Values estimated by a neural network for known or invented materials (not calculations).

Q: What does ML-HSE06 give for the (010) surface of Au5SiO4 (Pnnm) (from the bulk band edges)?
A: The ionization potential is 6.51 eV.

Q: What does ML-r2SCAN+rVV10 give for LiTe2 (Pnnm)?
A: The bulk modulus is 29.4 GPa.

Task: estimate the ML-r2SCAN result for Ag$_{3}$Pb (I4$_{1}$/amd).
Answer: resistivity at 300 K 12.7 μΩ cm

Task: estimate the ML-r2SCAN+rVV10 result for melt-quenched amorphous Al$_{10}$Te$_{26}$Se$_{64}$ (at.%) (remark: a learned potential made the glass).
Answer: Young's modulus 17.1 GPa

Task: estimate the ML-r2SCAN result for Y$_{3}$PtPd$_{2}$Ga$_{3}$ (Pmmm).
Answer: plasma frequency 3.84 eV

Q: What does ML-r2SCAN give for a neutral vacant O site (Va$_{\mathrm{O}}$) in BaSrMgCdSi$_{4}$O$_{12}$ (P1) (O-rich)?
A: The defect formation energy is 5.05 eV.

Q: What does ML-r2SCAN give for the Ta$_{5}$AlGe$_{3}$(11$\bar{2}$2) surface (P6$_{3}$/mcm)?
A: The work function is 4.30 eV.

Q: What does ML-r2SCAN give for Sr5Al10Si14O48 (P1)?
A: The energy of formation is -3.21 eV per atom.

Task: estimate the ML-r2SCAN result for Fr$_{2}$TiTe$_{3}$O$_{12}$ (R$\bar{3}$m).
Answer: predicted band gap 2.25 eV

Task: estimate the ML-r2SCAN result for melt-quenched amorphous MgO–Al$_{2}$O$_{3}$–SiO$_{2}$ (62.9 mol% MgO, 12.4 mol% Al$_{2}$O$_{3}$, 24.7 mol% SiO$_{2}$) (remark: a learned potential made the glass).
Answer: predicted gap with tail states 3.93 eV

Task: estimate the ML-r2SCAN result for melt-quenched amorphous La$_{2}$O$_{3}$–SiO$_{2}$–HfO$_{2}$ (57.5 mol% La$_{2}$O$_{3}$, 28.3 mol% SiO$_{2}$, 14.2 mol% HfO$_{2}$) (remark: a learned potential made the glass).
Answer: static dielectric constant 21.6

Q: What does ML-r2SCAN give for MnGa$_{2}$Se$_{2}$S$_{2}$ (C2)?
A: The mean electron mass is 0.91 electron masses.